Surrogate-model predictions for materials that may not exist (not first-principles results):

At the ML-r2SCAN meta-GGA level, Ho3Zn (space group #123) shows a bulk elastic modulus of 50.5 GPa.
At the ML-DFT (PBEsol) level, Hf6Ta2Nb4Zn6B3 (space group #160) shows a bulk elastic modulus of 154 GPa.
According to ML-r2SCAN meta-GGA, Ag2BeSiO4 (space group #82) has a bulk elastic modulus of 145 GPa.
At the ML-r2SCAN meta-GGA level, Cs2Ca2RhSb3O12 (space group #2) shows a bulk elastic modulus of 67 GPa.
According to ML-r2SCAN meta-GGA, ScTiMn3Ge (space group #160) has a bulk elastic modulus of 78 GPa.
According to ML-r²SCAN+rVV10, Cu4Zn3Ga2 (space group #123) has a bulk elastic modulus of 128 GPa.
According to ML-r2SCAN meta-GGA, HoAlN2 (space group R-3m) has a bulk elastic modulus of 203 GPa.
At the ML-r²SCAN+rVV10 level, Mg4Se3S (space group Pmm2) shows a bulk elastic modulus of 53 GPa.